According to ML-r2SCAN and HSE06, In6Cu2Si2O11 [Pmn21] has a real part of the refractive index of 2.2.

At the ML-r2SCAN level, Nb6Ir5N [C2/m] shows a ρ of 14 g/cm³.

According to ML-r2SCAN, orthorhombic Ba4HfTiSe4S4 [Cmmm] (T = 300 K) has a median lifetime of the phonons responsible for heat conduction of 6 ps.

According to ML-r2SCAN, trigonal Zr3AlSi2Ge2 [P-3m1] has a phonon free energy at 298 K of -2 meV atom⁻¹.

At the ML-r2SCAN level, Ir2RhGa10 [I4/mmm] shows a real part ε1 of the complex permittivity for 633 nm light of 6.

According to ML-r2SCAN+rVV10, tetragonal La2TiSe2Te2 [I4/mmm] has a compressional wave velocity of 4.1 km s⁻¹.

At the ML-r2SCAN level, tetragonal SrRh2F8 [P-4m2] shows a high-frequency polarizability α∞ of 15 Å³ per formula unit.

At the ML-r2SCAN level, tetragonal TiCuAg6 [P4/mmm] shows an imaginary dielectric function ε2 (interband only) at 2 eV of 23.